crystal & symmetry & system & functional & result \\
\hline
hexagonal Fe$_3$Ti$_3$RhAs$_2$ & P-62m, No. 189 & - & ML-r²SCAN & L* 78 \\
tetragonal Sr$_2$Au$_4$Al$_3$Sn & P-4m2, No. 115 & - & ML-r²SCAN & lowest plasma frequency ω$_p$ 2.9 eV \\
Na2Ga2SiP4 & P-421m & at 300 K & ML-r2SCAN+rVV10 & percentage contribution of tunneling to thermal conductivity 9 \\
orthorhombic Y$_2$In$_2$AlSn$_3$ & Pmmm, No. 47 & - & ML-r²SCAN & maximum plasma energy ħω_p 6.6 eV \\
Ba2SiS4 & P21/m & (001) surface & ML-r2SCAN+rVV10 & height of occupied surface states above the valence-band maximum (VBM) 0.17 eV \\
rhombohedral LiSr$_3$Be$_3$(AlO$_3$)$_3$F$_4$ & R3m, No. 160 & - & ML-r²SCAN & predicted dE_g^dir/d ln V -6.1 eV \\
tetragonal BaClF & P4/nmm, No. 129 & - & ML-r2SCAN+rVV10 & Poisson coefficient 0.30 \\
monoclinic Al$_2$NiAu & P2$_1$/m, No. 11 & - & ML-r²SCAN & imaginary part of the dielectric constant due to interband transitions at 1.25 eV 18 \\